Estimates for ideal, clean interfaces

When Ru(0001) bonded to Mo-terminated Mo3Si(001) is calculated with surrogate r2SCAN+rVV10 (remark: this method has passed no lab check, and failed one on pairs that react), the separation work is 4.43 J/m2.

When cubic ScB12(110) with a cubic YRh2(110) overlayer is calculated with surrogate r2SCAN+rVV10, the ideal work of separation (W_sep) is 4.87 J/m2.

When Ni(001) on Ti-ended Ti5Si3(0001) (Mn5Si3 structure) is calculated with surrogate r2SCAN+rVV10 (remark: this method has passed no lab check, and failed one on pairs that react), the separation work is 4.77 J/m2.

When R-3m LiPb(10-11) on P4mm BaTiO3(100) is calculated with surrogate r2SCAN+rVV10 (remark: this method failed a lab check: work of separation), the ideal work of separation (W_sep) is 1.65 J/m2.

We ran surrogate r2SCAN+rVV10 on Rh(111) bonded to TiB(210) (remark: this method has passed no lab check, and failed one on pairs that react) and found that its separation work is 5.39 J/m2.

We ran surrogate r2SCAN+rVV10 on Pb(111) bonded to RuO2(110) (remark: this method has passed no lab check, and failed one on pairs that react) and found that its separation work is 1.37 J/m2.

When cubic Cu3NbSe4(110) with an orthorhombic BaSiN2(010) overlayer is calculated with surrogate r2SCAN+rVV10, the ideal work of separation (W_sep) is 0.99 J/m2.

When cubic NbN(100) with a cubic HoTl(110) overlayer is calculated with surrogate r2SCAN+rVV10, the ideal work of separation (W_sep) is 2.01 J/m2.

We ran surrogate r2SCAN+rVV10 on cubic ZrW2(110) with a cubic ScAs(100) overlayer and found that its ideal work of separation (W_sep) is 2.7 J/m2.

When SiC(111)A [F-43m] with a hexagonal Nb2AlC(0001) overlayer is calculated with surrogate r2SCAN+rVV10 (remark: this method failed a lab check: work of separation), the ideal work of separation (W_sep) is 5.37 J/m2.

We ran surrogate r2SCAN+rVV10 on Fm-3m LiCl(100) on Pnma ThSe2(101) and found that its ideal work of separation (W_sep) is 0.13 J/m2.

When orthorhombic IrSi(010) with a cubic Co2FeAl(110) overlayer is calculated with surrogate r2SCAN+rVV10, the ideal work of separation (W_sep) is 3.98 J/m2.

We ran surrogate r2SCAN+rVV10 on tetragonal CuInSe2(101) with an orthorhombic Cu3Ge(100) overlayer (remark: this method failed a lab check: work of separation) and found that its ideal work of separation (W_sep) is 1.14 J/m2.

We ran surrogate r2SCAN+rVV10 on tetragonal Mo2N(001) with a W(100) [Im-3m] overlayer and found that its ideal work of separation (W_sep) is 4.74 J/m2.

We ran surrogate r2SCAN+rVV10 on hexagonal C(0001) with a hexagonal YCu5(11-21) overlayer and found that its ideal work of separation (W_sep) is 0.78 J/m2.

When orthorhombic Na2PtO2(001) with a tetragonal ZrS(001) overlayer is calculated with surrogate r2SCAN+rVV10 (remark: this method failed a lab check: work of separation), the ideal work of separation (W_sep) is 0.55 J/m2.

We ran surrogate r2SCAN+rVV10 on Pnma Ir2Si(001) on Im-3m V(110) and found that its ideal work of separation (W_sep) is 5.25 J/m2.

When trigonal Er2O2Se(0001) with a tetragonal CoPt(001) overlayer is calculated with surrogate r2SCAN+rVV10 (remark: this method failed a lab check: work of separation), the ideal work of separation (W_sep) is 1.98 J/m2.

When tetragonal AgLaOS(001) with an orthorhombic ZrSi2(010) overlayer is calculated with surrogate r2SCAN+rVV10 (remark: this method failed a lab check: work of separation), the ideal work of separation (W_sep) is 2.41 J/m2.

When Fm-3m ScSe(100) on I4/mmm K2MgH4(001) is calculated with surrogate r2SCAN+rVV10 (remark: this method failed a lab check: work of separation), the ideal work of separation (W_sep) is 0.57 J/m2.

We ran surrogate r2SCAN+rVV10 on GaSe(0001) [P-6m2] with a cubic RhSi(111) overlayer (remark: this method failed a lab check: work of separation) and found that its ideal work of separation (W_sep) is 1.28 J/m2.

We ran surrogate r2SCAN+rVV10 on tetragonal TaP(103) with a cubic RuAl(110) overlayer and found that its ideal work of separation (W_sep) is 3.75 J/m2.

We ran surrogate r2SCAN+rVV10 on Pmmn Cu3Sn(021) on Pna21 BiInO3(100) (remark: this method failed a lab check: work of separation) and found that its ideal work of separation (W_sep) is 1.1 J/m2.

When cubic ZnTe(111)B with a cubic PdCu3(111) overlayer is calculated with surrogate r2SCAN+rVV10 (remark: this method failed a lab check: work of separation), the ideal work of separation (W_sep) is 1.12 J/m2.